Machine-learning estimates, not calculations

the bcc Nb(110)/tetragonal HfH2(112) interface was studied in ML-estimated r²SCAN+rVV10, where its work of separation equals 2.91 J/m². Within ML-estimated r²SCAN+rVV10, the α-Li3N(11-20)/trigonal Mg3Nb6O11(10-10) interface is found to have a work of separation of 2.74 J/m². the cubic HoTl(110)/cubic MnSe(100) interface was studied in ML-estimated r²SCAN+rVV10 (remark: this method failed a lab check: work of separation), where its work of separation equals 1.4 J/m². the pyrite-type CuS2(100)/monoclinic Ba2ZnO3(001) interface was studied in ML-estimated r²SCAN+rVV10 (remark: this method failed a lab check: work of separation), where its work of separation equals 0.58 J/m².